Machine-learning estimates, not calculations

{"compound": "β-Ga2O3", "system": "Re occupying one Ga site as a nearest neighbour of a single Ti atom replacing Ga", "method": "surrogate HSE06", "remark": "shallow levels aren't counted", "(+4/+3) level measured from the valence band maximum [eV]": 1.15}
{"compound": "4H-SiC", "system": "single Be atom replacing Si adjacent to Zn at a site normally held by C", "method": "ML-estimated HSE06", "charge-conserving binding energy for Be_Si(-2) + Zn_C(-1) → Be_Si–Zn_C(-3) [eV]": -0.19}